Rough figures, taken from calculations and perturbed at random.

The shift of the band offsets (In0.25Ga0.75As less GaAs) for substitutional Al on the Ga or In site at the In$_{0.25}$Ga$_{0.75}$As/GaAs(001) heterointerface (1.56×10¹⁴ atoms/cm²), according to approximate HSE06, is 0.0 eV.
System: N_Ge or N_Si at the interface between Si and the Si$_{0.75}$Ge$_{0.25}$(001) substrate (0.83×10¹⁴ atoms/cm²) (remark: another sort of site lies lower; the alloy is an ordered stand-in; a nearly equal site gives another shift); functional: approximate r2SCAN; shift of the band offsets (Si less Si0.75Ge0.25): 0.00 eV.
What does approximate HSE06 give for the shift of the band offsets (Si less Si0.75Ge0.25) of Sn in place of Ge or Si at the interface of Si on Si0.75Ge0.25(001) (1.66×10¹⁴ per cm²) (remark: the alloy is an ordered stand-in)? about 0.0 eV.
Within approximate r2SCAN, the shift of the band offsets (GaAs less Ge) for the GaAs/Ge(001) heterojunction with Pb replacing an interfacial Ge atom (0.78×10¹⁴ atoms/cm²) comes to about 0.0 eV.
As for Sc in place of Ga or In at the interface of In0.25Ga0.75N on GaN(0001) (2.85×10¹⁴ per cm²) (remark: a nearly equal site gives another shift), the shift of the band offsets (In0.25Ga0.75N less GaN) with approximate r2SCAN comes out at 0.12 eV.
This section concerns substitutional Bi on the As or P site at the In$_{0.5}$Ga$_{0.5}$P/GaAs(001) heterointerface (0.78×10¹⁴ atoms/cm²), whose shift of the band offsets (In0.5Ga0.5P less GaAs) in approximate r2SCAN is about -0.01 eV.
Approximate r2SCAN puts the shift of the band offsets (GaP less Si) for the GaP/Si(001) heterojunction with Mg replacing an interfacial Si atom (1.69×10¹⁴ atoms/cm²) at about 0.4 eV.
With approximate r2SCAN, the shift of the band offsets (Si0.5Ge0.5 less Si) for Sn in place of Ge or Si at the interface of Si0.5Ge0.5 on Si(111) (0.65×10¹⁴ per cm²) (remark: the alloy is an ordered stand-in) is -0.01 eV.
The shift of the band offsets (Si0.5Ge0.5 less Si) that approximate HSE06 assigns to the Si$_{0.5}$Ge$_{0.5}$/Si(111) heterojunction with Pb on an interfacial Ge or Si site (1.95×10¹⁴ atoms/cm²) (remark: the alloy is an ordered stand-in) is about -0.02 eV.
For O as an interstitial at the interface of Ge on Si(001) (0.84×10¹⁴ per cm²) (remark: a nearly equal site gives another shift), approximate r2SCAN gives the shift of the band offsets (Ge less Si) as 0.01 eV.
For Sb incorporated on the N sublattice at the Al$_{0.25}$Ga$_{0.75}$N-on-GaN(0001) interface (2.85×10¹⁴ atoms/cm²), approximate HSE06 gives the shift of the band offsets (Al0.25Ga0.75N less GaN) as about -0.16 eV.
Here the shift of the band offsets (In0.5Ga0.5P less GaAs) for substitutional Sc on the Ga or In site at the In$_{0.5}$Ga$_{0.5}$P/GaAs(001) heterointerface (1.56×10¹⁴ atoms/cm²) is given by approximate HSE06 as 0.01 eV.
Evaluating the shift of the band offsets (In0.5Ga0.5As less InP) for substitutional Sc on the Ga or In site at the In$_{0.5}$Ga$_{0.5}$As/InP(001) heterointerface (0.72×10¹⁴ atoms/cm²) with approximate r2SCAN gives 0.0 eV.
Entry for In in place of Al or Ga at the interface of Al0.25Ga0.75As on GaAs(001) (1.56×10¹⁴ per cm²): approximate HSE06 shift of the band offsets (Al0.25Ga0.75As less GaAs) = about 0.02 eV.
For Se in place of Ge at the interface of GaAs on Ge(110) (1.46×10¹⁴ per cm²), the shift of the band offsets (GaAs less Ge) expected from approximate r2SCAN is 0.39 eV.
Note on substitutional In on the Al or Ga site at the Al$_{0.25}$Ga$_{0.75}$N/GaN(0001) heterointerface (2.85×10¹⁴ atoms/cm²): shift of the band offsets (Al0.25Ga0.75N less GaN) with approximate HSE06 is -0.10 eV.
Note that the approximate HSE06 shift of the band offsets (Si0.5Ge0.5 less Si) for the O interstitial at the interface between Si$_{0.5}$Ge$_{0.5}$ and the Si(001) substrate (1.69×10¹⁴ atoms/cm²) (remark: the alloy is an ordered stand-in) is 0.07 eV.
